ML estimates for real and hypothetical materials

glassy W₁₈Bi₉.₇Pb₁.₈O₇₀.₅ by ML-r2SCAN+rVV10 (remark: a learned potential made the glass) -> formation energy -2.05 eV/atom
glassy BN (atomic ratio B:N = 88:12, mass density 3.190 g cm⁻³) by ML-r2SCAN+rVV10 (remark: a learned potential made the glass) -> formation energy 0.07 eV/atom